{"compound": "trigonal Ca3F24Mn7SnZn", "space_group": "P-31c", "method": "ML-HSE06", "predicted bandgap energy [eV]": 4.5}
{"compound": "orthorhombic As2Ba2GaNa3Te2", "space_group": "Ibam", "method": "ML-HSE06", "predicted bandgap energy [eV]": 1.7}
{"compound": "triclinic Cu2Mo3NaO12", "space_group": "P-1", "method": "ML-HSE06", "predicted bandgap energy [eV]": 1.9}
{"compound": "ZnBr2", "space_group": "P42/nmc", "method": "ML-HSE06", "predicted bandgap energy [eV]": 4.2}